Estimates from a network trained on simulations for known or invented materials (not simulated directly):

* In0.625Al0.375As0.875P0.125/AlAs1−xSbx (x = 0.3125) heterostructure (substrate: InP(110)): ML-HSE06 + SOC (remark: this method failed a lab check) hole barrier from the first layer into the second -0.11 eV
* InAs/CdS1−xSex (x = 0.3125) heterostructure (substrate: GaSb(110)): ML-HSE06 + SOC (remark: this method failed a lab check) hole barrier from the first layer into the second 1.05 eV
* Al0.5625Ga0.4375P0.25Sb0.75/Hg0.1875Zn0.6875Mg0.125Se heterostructure (substrate: InP(110)): ML-HSE06 + SOC (remark: this method failed a lab check) hole barrier from the first layer into the second 1.21 eV
* InxGa1−xAs (x = 0.1875)/AlxGa1−xP (x = 0.375) heterostructure (substrate: In0.75Al0.25As0.1875P0.8125(001)): ML-HSE06 + SOC (remark: this method failed a lab check) hole barrier from the first layer into the second 0.37 eV
* AlAs1−xPx (x = 0.125)/Al0.25Ga0.75As0.6875P0.3125 heterostructure (substrate: GaAs(001)): ML-HSE06 + SOC (remark: this method failed a lab check) hole barrier from the first layer into the second -0.40 eV
* Al0.125Ga0.875As0.5Sb0.5/AlAs heterostructure (substrate: InP(110)): ML-HSE06 + SOC (remark: this method failed a lab check) hole barrier from the first layer into the second 0.80 eV
* InxGa1−xP (x = 0.3125)/AlSb heterostructure (substrate: InP(001)): ML-HSE06 + SOC (remark: this method failed a lab check) hole barrier from the first layer into the second -0.59 eV
* GaAs1−xSbx (x = 0.9375)/In0.4375Ga0.5625As0.75Sb0.25 heterostructure (substrate: AlP0.5625Sb0.4375(001)): ML-HSE06 + SOC (remark: this method failed a lab check) hole barrier from the first layer into the second 0.51 eV
* In0.3125Ga0.6875As/AlAs on Ge(110): ML-HSE06 + SOC (remark: this method failed a lab check) hole barrier from the first layer into the second 0.74 eV
* CdTe/CdxMg1−xTe (x = 0.4375) heterostructure (substrate: CdTe(110)): ML-HSE06 + SOC (remark: this method failed a lab check) hole barrier from the first layer into the second 0.36 eV
* In0.8125Al0.1875As0.0625P0.9375/InxGa1−xAs (x = 0.5) heterostructure (substrate: InP(110)): ML-HSE06 + SOC (remark: this method failed a lab check) hole barrier from the first layer into the second -0.48 eV
* GaAs1−xSbx (x = 0.5625)/GaAs heterostructure (substrate: InP(110)): ML-HSE06 + SOC (remark: this method failed a lab check) hole barrier from the first layer into the second 0.32 eV
* Al0.5Ga0.5As0.3125P0.6875/In0.1875Al0.0625Ga0.75As0.625P0.375 heterostructure (substrate: GaAs(110)): ML-HSE06 + SOC (remark: this method failed a lab check) hole barrier from the first layer into the second -0.33 eV
* Ge/CdSe0.9375Te0.0625 on Zn0.8125Mg0.1875Te(001): ML-HSE06 + SOC (remark: this method failed a lab check) hole barrier from the first layer into the second 1.37 eV
* InxGa1−xAs (x = 0.5)/In0.3125Ga0.6875As0.125Sb0.875 heterostructure (substrate: In0.8125Ga0.1875P(001)): ML-HSE06 + SOC (remark: this method failed a lab check) hole barrier from the first layer into the second -0.92 eV
* CdSe/In0.125Al0.875P0.1875Sb0.8125 on ZnS0.0625Te0.9375(001): ML-HSE06 + SOC (remark: this method failed a lab check) hole barrier from the first layer into the second -1.12 eV
* InAs/AlAs0.625Sb0.375 on InAs(001): ML-HSE06 + SOC (remark: this method failed a lab check) hole barrier from the first layer into the second -0.03 eV
* InAs/InAs1−xPx (x = 0.8125) heterostructure (substrate: In0.4375Ga0.5625As(001)): ML-HSE06 + SOC (remark: this method failed a lab check) hole barrier from the first layer into the second 0.47 eV
* GaAs0.1875Sb0.8125/In0.0625Al0.5Ga0.4375As0.6875Sb0.3125 on GaSb(001): ML-HSE06 + SOC (remark: this method failed a lab check) hole barrier from the first layer into the second 0.33 eV
* AlAs/AlAs0.375Sb0.625 on In0.05Ga0.95As(001): ML-HSE06 + SOC (remark: this method failed a lab check) hole barrier from the first layer into the second -0.98 eV
* GaAs1−xSbx (x = 0.75)/MgSe heterostructure (substrate: GaSb(001)): ML-HSE06 + SOC (remark: this method failed a lab check) hole barrier from the first layer into the second 2.23 eV
* In0.6875Ga0.3125As0.3125P0.6875/In0.125Al0.125Ga0.75As0.5Sb0.5 heterostructure (substrate: ZnSe(110)): ML-HSE06 + SOC (remark: this method failed a lab check) hole barrier from the first layer into the second -0.80 eV
* In0.4375Al0.3125Ga0.25P/Al0.625Ga0.375As0.8125Sb0.1875 on GaAs0.5625P0.4375(001): ML-HSE06 + SOC (remark: this method failed a lab check) hole barrier from the first layer into the second -0.74 eV
* In0.375Ga0.625As0.75P0.25/Si1−xGex (x = 0.03125) heterostructure (substrate: Si0.5Ge0.5(110)): ML-HSE06 + SOC (remark: this method failed a lab check) hole barrier from the first layer into the second 0.35 eV